Task: estimate the ML-DFT (r2SCAN) result for La2GaTe4 in I4/mmm.
Answer: mean interband ε2 from 800 to 2500 nm 4.3